Throughout this document, values are a machine-learned model's estimates of what the named functional would produce, not calculations or measurements. Some random noise has been added.

The table lists the estimated r2SCAN meta-GGA work of adhesion (energy per area to part the interface into relaxed surfaces, leaving the impurity where the energy is lower) for the Mo (110)-on-Sr-terminated SrHfO3 (010) interface carrying 6.0 atoms of B per square nanometre (remark: not checked against measurements) as 1.67 J/m2.
For reference, the estimated r2SCAN meta-GGA work of separation (relaxed separated slabs minus the joined interface, per unit area, with the impurity on its preferred side) for Cu (111) on LaGaO3 (100) with Al at a dose of 7.0e14 cm^-2 between them (remark: not checked against measurements) is 1.84 J/m2.
Evaluating the work of separation after relaxation for a layer of Rh (001) on a substrate of B-terminated NbB2 (0001) with 8.6 atoms/nm² of S sandwiched between them (remark: not checked against measurements) with estimated r2SCAN meta-GGA gives 0.3 J/m2.
As for In (101) in contact with Al-terminated AlB2 (0001) across an interface containing 8.6 atoms of F per square nanometre (remark: not checked against measurements), the work of separation (relaxed, with the impurity staying on whichever surface gives the lower energy) with estimated r2SCAN meta-GGA comes out at 0.7 J/m2.
Within estimated r²SCAN+rVV10, the separation energy per unit area (after relaxation, impurity kept on the side that minimizes the energy) for Ni (001) bonded to YF3 (111) with 8.4 atoms of Mg per square nanometre in between (remark: this method failed a lab check: a work of adhesion's change between two substrates) comes to about 1.14 J/m2.
Note on Au (001) bonded to Si-terminated CoSi (111) with 1.1e15 C atoms per square centimetre in between (remark: not checked against measurements): relaxed separation work with estimated r2SCAN meta-GGA is about 0.6 J/m2.
Using estimated r2SCAN meta-GGA, we find that the film-substrate work of separation (including relaxation, with the impurity remaining on the surface where it is more stable) for Na (110) on Sc2O3 (110) with F impurities at 6.6e14 cm⁻² between them (remark: not checked against measurements) is 1.3 J/m2.
Here the relaxed separation work for the Ga (010)/TiSi (001) interface after the addition of 2.5 atoms/nm² of O (remark: this method has passed no lab check, and failed one on pairs that react) is given by estimated r²SCAN+rVV10 as about 1.44 J/m2.
If you need the work of separation for an overlayer of Cr (110) on VC (110) with an amount of Mg equivalent to 0.58 ML at the buried interface (remark: this method has passed no lab check, and failed one on pairs that react), estimated r²SCAN+rVV10 gives about 2.42 J/m2.
The predicted relaxed film-substrate work of separation for the Ir (111)/Ru-terminated RuSi (111) junction incorporating 2.3e14 F atoms per square centimetre (remark: not checked against measurements), using estimated r2SCAN meta-GGA, is 2.4 J/m2.
For a layer of Au (001) on a substrate of ZnF2 (110) with C at 0.83 monolayer coverage sandwiched between them (remark: not checked against measurements), estimated r2SCAN meta-GGA gives the work of adhesion (energy per area to part the interface into relaxed surfaces, leaving the impurity where the energy is lower) as 0.1 J/m2.
